orthorhombic Cr (space group Cmcm, No. 63); ML-DFT (r2SCAN); shear modulus 112 GPa
amorphous As7Ge17S48Se28; ML-r2SCAN+rVV10 (remark: a learned potential made the glass); modulus of elasticity 12.2 GPa